These calculated values have been blurred a little, so none is exact

ordered Si₀.₅Ge₀.₅ (F4̄3m), interstitial Be diffusion, ordered zinc-blende, q = +2 | approximate r2SCAN | migration barrier (in all three dimensions) 0.05 eV
diamond cubic Si (Fd-3m), interstitial C next to interstitial N | approximate HSE06 (remark: at or just beyond a band edge in HSE06) | transition level above valence band (+1/0) -0.5 eV
wurtzite AlN (P63mc), C on N's site next to a vacancy of Al | approximate HSE06 (remark: C_N–v_Al(+4) can rearrange into a lower defect; C_N–v_Al(+4) may not be converged; C_N–v_Al(+3) can rearrange into a lower defect; C_N–v_Al(+3) may not be converged; C_N–v_Al can rearrange into a lower defect) | transition level above valence band (+4/+3) 0.98 eV
corundum (Al₂O₃), Ga substitutional on Al neighboring an Y substitutional on Al | approximate HSE06 | transition level above valence band (0/-2) 6.74 eV
alpha-SnO (P4/nmm), F substitutional on O neighboring a K substitutional on Sn | approximate HSE06 | binding energy (positive if they attract) (between neutral defects) 1.55 eV
monoclinic ZrO₂ (P2₁/c), Ca substitutional on Zr neighboring a N substitutional on O | approximate HSE06 | binding energy (positive if they attract) (Ca_Zr(-2) + N_O(-1) → Ca_Zr–N_O(-3)) -0.59 eV
Cu₂O (Pn3̄m), Cl substitutional on O neighboring a Cl substitutional on O | approximate HSE06 | binding energy (positive if they attract) (between neutral defects) 1.58 eV
TaC (Fm3̄m), diffusion of the Au_Ta-V_Ta complex, rock-salt | approximate r2SCAN | migration barrier (in all three dimensions) 4.06 eV
hafnon (HfSiO₄), Al substitutional on Si neighboring an O monovacancy | approximate HSE06 | transition level above valence band (-1/-2) 7.12 eV
TiSrO₃ (I4/mcm), interstitial Au diffusion, tetragonal, q = +1 | approximate HSE06 | migration barrier (in all three dimensions) 2.03 eV
GeO₂ (P3₁21), interstitial Cu diffusion, α-quartz, q = +2, unpaired electrons: 1 | approximate r2SCAN | migration barrier (along [0 0 1]) 0.04 eV
zinc-blende InP (F4̄3m), Si substitutional on In neighboring an In monovacancy | approximate HSE06 (remark: Si_In–v_In can rearrange into a lower defect; v_In can rearrange into a lower defect) | binding energy (positive if they attract) (Si_In(+1) + v_In(-2) → Si_In–v_In(-1)) 0.86 eV
monoclinic HfO₂, In substitutional on Hf neighboring an In substitutional on Hf | approximate HSE06 (remark: the host may rearrange around In_Hf(+1)) | binding energy (positive if they attract) (Fermi level at the host's own trapped hole's level) 0.89 eV
GaN (P63mc), Au migration by the interstitial mechanism, wurtzite, charge +1 | approximate HSE06 | migration barrier (within the (0 0 1) plane) 1 eV
InGaZnO4 (P2/m), F on O's site next to N on O's site, an ordered alloy | approximate HSE06 | binding energy (positive if they attract) (Fermi level at mid-gap) 0 eV
molybdenite (MoS₂) (P6₃/mmc), Nb substitutional on Mo neighboring a S monovacancy | approximate HSE06 | binding energy (positive if they attract) (Fermi level at the valence band's top) -0.18 eV